Properties predicted by machine learning for real and hypothetical materials:

At the ML-r2SCAN+rVV10 level, GaPb<sub>2</sub>S<sub>3</sub> (Immm) shows a net moment of 0.000 μB per atom.